- amorphous Al55Se26Y11Ti8 oxide: ML-DFT (r2SCAN) (remark: a learned potential made the glass) formation energy -2.79 eV/atom
- amorphous Ge48S39Te13: ML-r2SCAN+rVV10 (remark: a learned potential made the glass) formation energy -0.11 eV/atom
- Sr7PdAl16Te16Se16 in C2: ML-HSEsol formation energy -1.10 eV/atom
- tetragonal Ce5Na5Si4N12 in #117: ML-DFT (r2SCAN) electron effective mass 5.1 m_e